Surrogate-model predictions

[estimated r2SCAN] BeO (P63mc), Se_O bound to a nearest-neighbour O vacancy with charge +2, wurtzite: rate-limiting migration barrier = 3.05 eV
[estimated HSE06] SiC, 0 state of In_C–V_C pair, 3C: hopping barrier for long-range diffusion = 6.42 eV
[surrogate r2SCAN] GaN (P63mc), interstitially diffusing Fe, q = +3, wurtzite: migration barrier = 1.47 eV
[ML-predicted HSE06] TiO2 (I41/amd), +4 state of interstitially diffusing Pd, anatase: migration barrier = 1.6 eV
[ML-r2SCAN] ZrO2 (P42/nmc), -2 state of Si atom at an interstitial site, tetragonal: kinetic barrier to long-range diffusion = 1.26 eV
[ML-HSE06] InGaZnO4 (P2/m), H atom at an interstitial site in charge state -1, ordered crystalline: migration barrier = 1.01 eV
[ML-r2SCAN] SnO2, N_i with charge +5, rutile: diffusion barrier = 1.28 eV
[estimated r2SCAN] wurtzite AlN, Mn(i) with charge 0: migration enthalpy = 1.19 eV
[ML-r2SCAN] CdTe (F-43m), migration of interstitial P, zinc-blende, charge -1: activation energy for migration = 0.73 eV
[surrogate r2SCAN] Al2O3 (R-3c), C on interstitial sites, q = +2, corundum: long-range migration barrier = 2.98 eV
[estimated r2SCAN] YF3, N in interstitial configuration, q = -1, orthorhombic: kinetic barrier to long-range diffusion = 0.85 eV
[ML-predicted r2SCAN] SiO2, C on O moving with a neighbouring V_O with charge +2, α-quartz: energy barrier for diffusion (excluding formation) = 3.5 eV